Surrogate-model predictions

Formula & Method & Remark & Result \\
\hline
P4/nmm lithium hydroxide (001)/Cmc21 Rb2Se3(010) & surrogate r2SCAN+rVV10 & - & work per unit area to separate the interface into two free surfaces 0.33 J/m2 \\
Im-3m tungsten(110)/P4/mbm Hf3Si2(111) & surrogate r2SCAN+rVV10 & - & work per unit area to separate the interface into two free surfaces 4.74 J/m2 \\
I4/mmm molybdenum disilicide (001)/P42/mnm iridium oxide (100) & surrogate r2SCAN+rVV10 & - & work per unit area to separate the interface into two free surfaces 3.77 J/m2 \\
P63/mmc Hf3Al3C5(0001)/P4/mmm CoPt(001) & surrogate r2SCAN+rVV10 & - & work per unit area to separate the interface into two free surfaces 3.65 J/m2 \\
Pa-3 CuS2(100) on Fd-3m C(100) & surrogate r2SCAN+rVV10 & this method failed a lab check: work of separation & work per unit area to separate the interface into two free surfaces 2.74 J/m2 \\
Pm-3m YZn(100)/P63/mmc ruthenium(0001) & surrogate r2SCAN+rVV10 & - & work per unit area to separate the interface into two free surfaces 3.77 J/m2 \\
Ibam Ba2ZnSb2(110) on Cmc21 Rb2Se3(110) & surrogate r2SCAN+rVV10 & - & work per unit area to separate the interface into two free surfaces 0.55 J/m2 \\
Im-3m Cr(110) on Cmc21 BaZnF4(010) & surrogate r2SCAN+rVV10 & this method failed a lab check: work of separation & work per unit area to separate the interface into two free surfaces 0.77 J/m2 \\
Pnma dinickel silicide (101)/P63/mmc sodium phosphide (0001) & surrogate r2SCAN+rVV10 & this method failed a lab check: work of separation & work per unit area to separate the interface into two free surfaces 1.4 J/m2 \\
I4/mmm Y2BiO2(101)/P4/mmm CoPt(100) & surrogate r2SCAN+rVV10 & - & work per unit area to separate the interface into two free surfaces 2.36 J/m2 \\
Sr-terminated strontium hafnate (101) with a palladium(111) overlayer & surrogate r2SCAN+rVV10 & this method failed a lab check: a work of adhesion's change between two substrates & reversible work per unit area to separate the interface into two free surfaces 1.16 J/m2 \\
Pm-3m ScPt3(111) on Cmcm YGe3(010) & surrogate r2SCAN+rVV10 & - & work per unit area to separate the interface into two free surfaces 3.34 J/m2 \\
R-3m Bi(01-12) on I41/amd Sn(100) & surrogate r2SCAN+rVV10 & - & work per unit area to separate the interface into two free surfaces 0.79 J/m2 \\
P4/mmm FePt(001) on P63/mmc YCuO2(11-20) & surrogate r2SCAN+rVV10 & this method failed a lab check: work of separation & work per unit area to separate the interface into two free surfaces 1.6 J/m2 \\
Fm-3m potassium hexachlorostannate (100)/Pnma SrCaSn(100) & surrogate r2SCAN+rVV10 & - & work per unit area to separate the interface into two free surfaces 1.1 J/m2 \\
R-3m boron subphosphide (01-12)/P-3m1 barium magnesium niobate (0001) & surrogate r2SCAN+rVV10 & - & work per unit area to separate the interface into two free surfaces 1.72 J/m2 \\
Y(0001) on TiB(101) (FeB structure) & surrogate r2SCAN+rVV10 & this method has passed no lab check, and failed one on pairs that react & reversible work per unit area to separate the interface into two free surfaces 3.28 J/m2 \\
Fm-3m actinium(111)/R-3m RbHoO2(10-11) & surrogate r2SCAN+rVV10 & this method failed a lab check: work of separation & work per unit area to separate the interface into two free surfaces 0.92 J/m2 \\
Fm-3m potassium hydride (110)/Pnma praseodymium scandate (001) & surrogate r2SCAN+rVV10 & - & work per unit area to separate the interface into two free surfaces 0.93 J/m2 \\
I4/mcm ditantalum boride (101)/Fm-3m gold(111) & surrogate r2SCAN+rVV10 & - & work per unit area to separate the interface into two free surfaces 3.6 J/m2 \\
Fm-3m xenon(100)/Fd-3m carbon(111) & surrogate r2SCAN+rVV10 & - & work per unit area to separate the interface into two free surfaces 0.38 J/m2 \\
P63/mmc Ti3AlC2(0001) on Fm-3m YH2(110) & surrogate r2SCAN+rVV10 & - & work per unit area to separate the interface into two free surfaces 1.86 J/m2 \\
C2/m tantalum diarsenide (10-1)/P4/mbm Nb3B2(110) & surrogate r2SCAN+rVV10 & - & work per unit area to separate the interface into two free surfaces 3.93 J/m2 \\
Pm-3m lanthanum aluminate (100)/Cmcm Gd3NbO7(010) & surrogate r2SCAN+rVV10 & - & work per unit area to separate the interface into two free surfaces 1.68 J/m2 \\
Pca21 zirconia(110)/Fm-3m magnesium germanide (110) & surrogate r2SCAN+rVV10 & - & work per unit area to separate the interface into two free surfaces 1.69 J/m2 \\
P63/mmc SrAgP(10-10)/I4/mmm Ba2ZrO4(001) & surrogate r2SCAN+rVV10 & - & work per unit area to separate the interface into two free surfaces 0.81 J/m2 \\
P-6m2 zirconium monotelluride (10-11)/R-3m bismuth(0001) & surrogate r2SCAN+rVV10 & - & work per unit area to separate the interface into two free surfaces 1.09 J/m2 \\
P63/mcm Zr5Ge3(10-10) on I4mm BaSrTi2O6(100) [perovskite (110)] & surrogate r2SCAN+rVV10 & this method failed a lab check: work of separation & work per unit area to separate the interface into two free surfaces 2.61 J/m2 \\
Fm-3m copper(110)/R-3m RbLaO2(10-14) & surrogate r2SCAN+rVV10 & this method failed a lab check: work of separation & work per unit area to separate the interface into two free surfaces 1.21 J/m2 \\
TaN-terminated ditantalum nitride (−12−11) with a magnesium(0001) overlayer & surrogate r2SCAN+rVV10 & this method has passed no lab check, and failed one on pairs that react & reversible work per unit area to separate the interface into two free surfaces 2.54 J/m2 \\
Fddd TiSi2(001) on P63/mcm Sc5Si3(0001) & surrogate r2SCAN+rVV10 & - & work per unit area to separate the interface into two free surfaces 2.66 J/m2 \\
P6222 tantalum digermanide (0001)/R-3c sodium nitrate (0001) & surrogate r2SCAN+rVV10 & this method failed a lab check: work of separation & work per unit area to separate the interface into two free surfaces 1.83 J/m2 \\